Approximate values from a learned model for known or invented materials (not calculations).

Calculations on Gd3AlO6 (space group No. 2) with ML-r2SCAN meta-GGA yield a Tr(κL)/3 of the isotopically pure material at 300 K (BTE, r2SCAN functional) of 3.5 W/mK.

Calculations on amorphous Si57Sr32Ba11 oxynitride with 52% N with ML-r2SCAN+rVV10 (remark: a learned potential made the glass) yield a modulus of elasticity of 88 GPa.

Calculations on the Be3Te5(101) surface (space group No. 134) with ML-r2SCAN meta-GGA yield an ionization energy of 5.17 eV.

Calculations on the GaN/In0.8Si0.2O0.64N0.64 interface with ML-r2SCAN with hybrid band edges (remark: a learned potential made the glass; this method failed a lab check) yield a conduction-edge offset (insulator minus the semiconductor) of -1.06 eV.

Calculations on a film of hexagonal Nb2GaC(0001) on HgI(010) [Cmcm] with ML-r2SCAN+rVV10 with HSE06 band edges (remark: this method failed a lab check) yield an n-SBH of 0.85 eV.

Calculations on YMgNi4Ga2 (space group No. 166) with ML-r2SCAN meta-GGA yield a plasma frequency ωp of 4.97 eV.

Calculations on SrPd3Se4 (space group Pm-3n) with ML-r2SCAN meta-GGA yield a predicted bandgap of 0.00 eV.

Calculations on Ag6Au5Ga (space group No. 65) with ML-r2SCAN meta-GGA yield a plasma frequency ωp of 7.30 eV.